Machine-learning estimates, not calculations

ML-HSE06 run on β-Si3N4, Ca_Si-O_i pair finished: binding energy for all-neutral constituents = 1.66 eV
estimated HSE06 run on wurtzite AlN, Ta_Al-V_N complex finished: fixed-charge binding energy for Ta_Al(+2) + v_N(+2) → Ta_Al–v_N(+4) = -1.6 eV
ML-estimated HSE06 run on litharge-type SnO, Ag_Sn-N_O pair finished: neutral complex dissociation energy = 0.71 eV
ML-predicted HSE06 run on bixbyite Y2O3, vacancy of Y next to interstitial C finished: binding energy (attraction positive) for v_Y(-3) + C_i(0) → v_Y–C_i(-3) = 1.4 eV
ML-HSE06 run on m-ZrO2, V_Zr-Fe_i complex finished: binding energy (positive if they attract) (between neutral defects) = 6.13 eV
ML-estimated HSE06 run on monoclinic HfO2, Ba_Hf-Cd_Hf pair finished: binding energy (positive if they attract) (Ba_Hf(+1) + Cd_Hf(0) → Ba_Hf–Cd_Hf(+1)) = 1.18 eV
ML-estimated HSE06 run on bulk 2H-WSe2, complex of substitutional beryllium on the tungsten sublattice and carbon in place of one selenium atom finished: binding energy for all-neutral constituents = 0.68 eV
surrogate HSE06 run on InGaZnO4 in P2/m, interstitial Fe atom and substitutional Al on the Zn site on neighbouring sites, an ordered alloy finished: binding energy (Fermi level at the valence band's top) = -1.37 eV
ML-estimated HSE06 run on diamond cubic Si in Fd-3m, Zn occupying one Si site directly beside In substituting for Si finished: energy released by the reaction In_Si(-1) + Zn_Si(0) → In_Si–Zn_Si(-1) = 1.09 eV
ML-estimated HSE06 run on wurtzite BeO, nearest-neighbour configuration of a single Ni interstitial and a single I atom replacing O finished: binding energy evaluated at the conduction band's bottom = 0.6 eV
ML-predicted HSE06 run on tetragonal SrTiO3, 1NN complex of C on the Sr sublattice with Mo at a site normally held by Sr finished: binding energy with pair and constituents neutral = 0.77 eV
ML-estimated HSE06 run on α-quartz SiO2 in P3221, one Na atom in an interstitial position in the first coordination shell of the Te-on-O substitution finished: binding energy (Fermi level at mid-gap) = 0.28 eV